Machine-learning estimates, not calculations

With ML-r2SCAN+rVV10, we obtain for CaCN2(01-12) (R-3m) on top of NdAlO3(10-14) (R-3c) an interface separation energy of 1.16 J/m^2.

With ML-r2SCAN+rVV10, we obtain for Pt(110) (Fm-3m) on top of Co2MnGe(100) (Fm-3m) an interface separation energy of 4.9 J/m^2.

Calculations on Ba3V2O8(0001) (R-3m) on top of TeO2(101) (P41212) with ML-r2SCAN+rVV10 yield an interface separation energy of 0.59 J/m^2.

With ML-r2SCAN+rVV10, we obtain for RhSi(110) (P213) on top of Ru5Si3(110) (Pbam) an interface separation energy of 3.66 J/m^2.

With ML-r2SCAN+rVV10, we obtain for CrSb(0001) (P63/mmc) on top of YCu5(0001) (P6/mmm) an interface separation energy of 2.19 J/m^2.

Calculations on V2AlC(10-10) (P63/mmc) on top of BaS(100) (Fm-3m) with ML-r2SCAN+rVV10 (remark: this method failed a lab check: work of separation) yield an interface separation energy of 0.76 J/m^2.

Calculations on BaSnF6(10-10) (R-3) on top of BiVO4(010) (C2/c) with ML-r2SCAN+rVV10 yield an interface separation energy of 0.51 J/m^2.

Calculations on LaGa2(10-12) (P6/mmm) on top of Li(110) (Im-3m) with ML-r2SCAN+rVV10 yield an interface separation energy of 1.74 J/m^2.

Calculations on ZrTe3(10-1) (P21/m) on top of BiFeO3(11-20) (R3c) with ML-r2SCAN+rVV10 (remark: this method failed a lab check: work of separation) yield an interface separation energy of 1.02 J/m^2.

Calculations on TiIr3(111) (Pm-3m) on top of YAlO3(110) (Pnma) with ML-r2SCAN+rVV10 (remark: this method failed a lab check: work of separation) yield an interface separation energy of 1.82 J/m^2.

With ML-r2SCAN+rVV10, we obtain for Ti5Al2C3(0001) (R-3m) on top of ZrTe(10-10) (P-6m2) an interface separation energy of 2.6 J/m^2.

With ML-r2SCAN+rVV10, we obtain for AuSn(10-11) (P63/mmc) on top of W(100) (Im-3m) an interface separation energy of 3.74 J/m^2.

With ML-r2SCAN+rVV10, we obtain for In(101) (I4/mmm) on top of HfO2(100) (Pca21) (remark: this method failed a lab check: work of separation) an interface separation energy of 0.54 J/m^2.

Calculations on WSe2(0001) (P63/mmc) on top of BaTiF6(11-20) (R-3m) with ML-r2SCAN+rVV10 yield an interface separation energy of 0.23 J/m^2.

With ML-r2SCAN+rVV10, we obtain for P4/mmm TiAl(001) on P-1 HfZrO4(001) [baddeleyite (001)] (remark: this method failed a lab check: work of separation) an interface separation energy of 2.86 J/m^2.

Calculations on CuS(0001) (P63/mmc) on top of WSi2(001) (I4/mmm) with ML-r2SCAN+rVV10 yield an interface separation energy of 2.14 J/m^2.

Calculations on Ti2C(110) (Fd-3m) on top of SnS(100) (Pnma) with ML-r2SCAN+rVV10 (remark: this method failed a lab check: work of separation) yield an interface separation energy of 2.55 J/m^2.

Calculations on SrF2(111) (Fm-3m) on top of Ga2O3(100) (C2/m) with ML-r2SCAN+rVV10 yield an interface separation energy of 0.53 J/m^2.

With ML-r2SCAN+rVV10, we obtain for AuZn(100) (Pm-3m) on top of C(0001) (P63/mmc) an interface separation energy of 0.44 J/m^2.

With ML-r2SCAN+rVV10, we obtain for Sr(0001) (P63/mmc) on top of Bi2O2Se(103) (I4/mmm) (remark: this method failed a lab check: work of separation) an interface separation energy of 1.8 J/m^2.

With ML-r2SCAN+rVV10, we obtain for Nb3Ge(100) (Pm-3n) on top of Ga2O3(01-12) (R-3c) (remark: this method failed a lab check: work of separation) an interface separation energy of 3.07 J/m^2.

Calculations on AgTcO4(001) (I41/a) on top of RbAlF4(001) (P4/mbm) with ML-r2SCAN+rVV10 yield an interface separation energy of 0.18 J/m^2.

Calculations on R3m NiS(11-20) on Pnma CaH2(001) with ML-r2SCAN+rVV10 (remark: this method failed a lab check: work of separation) yield an interface separation energy of 0.98 J/m^2.

With ML-r2SCAN+rVV10, we obtain for Nb2GaC(0001) (P63/mmc) on top of Rh(110) (Fm-3m) an interface separation energy of 6.01 J/m^2.

Calculations on NbAs(001) (I41md) on top of PtAl(111) (P213) with ML-r2SCAN+rVV10 yield an interface separation energy of 4.19 J/m^2.

With ML-r2SCAN+rVV10, we obtain for CdF2(110) (Fm-3m) on top of SnO2(100) (P42/mnm) an interface separation energy of 1.26 J/m^2.

Calculations on V2MoO8(010) (Cmm2) on top of TaBO4(110) (I41/amd) with ML-r2SCAN+rVV10 yield an interface separation energy of 1.09 J/m^2.

With ML-r2SCAN+rVV10, we obtain for Cmc21 MoP2(010) on P63/mmc Ti3AlC2(0001) an interface separation energy of 3.72 J/m^2.

With ML-r2SCAN+rVV10, we obtain for BaO(100) (Fm-3m) on top of KTaO3(110) (Pm-3m) an interface separation energy of 0.59 J/m^2.

With ML-r2SCAN+rVV10, we obtain for NbIr3(110) (Pm-3m) on top of SrCN2(01-12) (R-3m) (remark: this method failed a lab check: work of separation) an interface separation energy of 1.9 J/m^2.

Calculations on SrNb4O6(001) (P4/mmm) on top of InP(100) (F-43m) with ML-r2SCAN+rVV10 (remark: this method failed a lab check: work of separation) yield an interface separation energy of 1.34 J/m^2.

With ML-r2SCAN+rVV10, we obtain for RhTe(10-10) (P63/mmc) on top of Mg2Sn(110) (Fm-3m) (remark: this method failed a lab check: work of separation) an interface separation energy of 0.89 J/m^2.